ML estimates for possibly hypothetical materials (not simulated directly):

We ran ML-r2SCAN shifted to the HSE06 gap on RbSbP2O8 (space group C2/m) and found that its predicted onset above band gap is 0.500 eV. When Pt5Ga6In4Rb5 (space group P4/mmm) is calculated with ML-r2SCAN+rVV10, the permittivity at 633 nm (ε2) is 15.3.